Surrogate-model predictions

Q: What does ML-HSE06 give for Al at a Hf site next to a Mo atom occupying a Hf site in HfO2 in Pca21?
A: The binding energy (positive if they attract) (Al_Hf(-1) + Mo_Hf(-2) → Al_Hf–Mo_Hf(-3)) is -0.11 eV.

Task: estimate the estimated HSE06 result for a complex of C substituting for O and a vacancy on the Al site in θ-Al2O3.
Answer: association energy for C_O(+2) + v_Al(-2) → C_O–v_Al(0) 5.6 eV

Q: What does ML-estimated hybrid DFT (HSE06) give for interstitial vanadium adjacent to Si-site Ti in 4H-SiC?
A: The binding energy Eb (positive if bound) for (Ti_Si-vanadium_i) (q = 0) from Ti_Si (q = 0) + vanadium_i (q = 0) is 1.07 eV.

Task: estimate the surrogate HSE06 result for a vacancy of Zr next to interstitial Cu in monoclinic ZrO2 (remark: shallow levels aren't counted).
Answer: ε(+1/-1) measured down from the conduction band edge 3.75 eV

Task: estimate the ML-estimated HSE06 result for Na occupying one Ga site paired with O at a site normally held by N at nearest-neighbour distance in wurtzite GaN (remark: shallow levels aren't counted).
Answer: +1/0 transition level relative to the CBM (downward) 3.01 eV